Estimated by a model fitted to DFT

ML-r²SCAN+rVV10 gives monoclinic Pd7Se2 (100) with a rhombohedral Y2C (0001) overlayer a work per unit area to separate the interface into two free surfaces of 3.36 J m⁻².
ML-r²SCAN+rVV10 gives P-3m1 Pr2O2Se(0001) on P-3m1 CaMg2N2(10-11) a work per unit area to separate the interface into two free surfaces of 1.05 J m⁻².
ML-r²SCAN+rVV10 predicts that I4/m Ta4N5(001) on P63/mmc Co(10-10) has a work per unit area to separate the interface into two free surfaces of 2.76 J m⁻².
ML-r²SCAN+rVV10 gives rhombohedral MgB9N (0001) with a hexagonal Mg (0001) overlayer (remark: this method failed a lab check: work of separation) a work per unit area to separate the interface into two free surfaces of 1.38 J m⁻².
ML-r²SCAN+rVV10 predicts that tetragonal K2PtCl4 (001) with an orthorhombic Ba2ZnBi2 (010) overlayer has a work per unit area to separate the interface into two free surfaces of 0.35 J m⁻².
ML-r²SCAN+rVV10 gives hexagonal BaNiO3 (11-20) with a cubic LiZn (100) overlayer (remark: this method failed a lab check: work of separation) a work per unit area to separate the interface into two free surfaces of 2.14 J m⁻².
ML-r²SCAN+rVV10 predicts that WC-type MoP (10-10) with a hexagonal AuSn (10-11) overlayer has a work per unit area to separate the interface into two free surfaces of 1.8 J m⁻².
ML-r²SCAN+rVV10 predicts that tetragonal Ti5Si4 (001) with a β-Mn-type Mo3Al2C (100) overlayer has a work per unit area to separate the interface into two free surfaces of 4.94 J m⁻².